Surrogate-model predictions

Compound; Symmetry; System; Functional; Remark; Result
hexagonal La2O3; P-3m1; Mg_La substitutional defect directly beside the Ti-on-La substitution; estimated HSE06; -; energy lowering upon pairing, Mg_La(-1) + Ti_La(0) → Mg_La–Ti_La(-1) 0.15 eV
HfSiO4; I41/amd; arsenic migration by the interstitial mechanism, zircon-type, charge 0; estimated HSE06; -; long-range migration barrier 0.65 eV
wurtzite AlN; P63mc; nearest-neighbour configuration of a vacancy on the N sublattice and substitutional As on the Al site; surrogate HSE06; shallow levels aren't counted; position of the -2/-3 level above the VBM 5.39 eV
rutile SnO2; -; Al on Sn's site next to Si on Sn's site; surrogate HSE06; shallow levels aren't counted; ε(+2/+1) referenced to the valence band edge 0.07 eV
HfO2; Pca21; nearest-neighbor pair of Sr replacing a Hf atom and S replacing an O atom; estimated HSE06; shallow levels aren't counted; transition level for +2/0 relative to the VBM 1.93 eV
InGaZnO4; P2/m; substitutional S on the O site adjacent to the Co interstitial, an ordered alloy; ML-estimated HSE06; shallow levels aren't counted; +4/+2 level relative to the VBM 0.55 eV
wurtzite GaN; -; F-on-N substitution with substitutional Na on the Ga site as its nearest neighbour; surrogate HSE06; -; binding energy evaluated at mid-gap 2.99 eV
cubic BAs; -; nearest-neighbor pair of Sc substituting for B and substitutional Be on the B sublattice; ML-estimated HSE06; -; binding energy associated with Be_B(-1) + Sc_B(0) → Be_B–Sc_B(-1) 0.04 eV
beta-Ga2O3; C2/m, monoclinic; H in an interstitial position paired with vanadium in an interstitial position; ML-estimated HSE06; -; pairing energy (H(i)¹⁺ + vanadium(i)²⁺ ⇌ (H(i)–vanadium(i))³⁺, energy cost of separating the pair) -0.59 eV
CaF2; Fm-3m; Ga migration by the interstitial mechanism, fluorite-type, charge +1; ML-r2SCAN; -; hopping barrier for long-range diffusion 1.15 eV
α-Al2O3; -; Li on Al's site next to Li on Al's site; estimated HSE06; -; binding energy (positive if they attract) (Li_Al(0) + Li_Al(0) → Li_Al–Li_Al(0)) 1.42 eV
zinc-blende InP; F-43m; Ga_In-Fe_i pair; ML-HSE06; -; binding energy (positive if they attract) (Ga_In(0) + Fe_i(0) → Ga_In–Fe_i(0)) 0.1 eV
rhombohedral LaAlO3; R-3c; Ca substituting for La paired with a Cl atom at an interstitial site; estimated HSE06; -; pair binding energy (Ca_La(-1) + Cl_i(+2) → Ca_La–Cl_i(+1)) 0.98 eV
bixbyite In2O3; Ia-3; Ba on In's site next to interstitial vanadium (V, which isn't a vacancy); estimated hybrid DFT (HSE06); -; binding energy of the complex (neutral defects, positive = bound) 2.62 eV
β-Si3N4; P63/m; substitutional B on the Si site paired with Y substituting for Si at nearest-neighbour distance; ML-estimated HSE06; shallow levels aren't counted; ε(+1/0) referenced to the valence band edge 0.16 eV
monoclinic ZrO2; P21/c; C interstitial adjacent to F substituting for O; ML-predicted HSE06; shallow levels aren't counted; transition level above valence band (+1/-1) 3.3 eV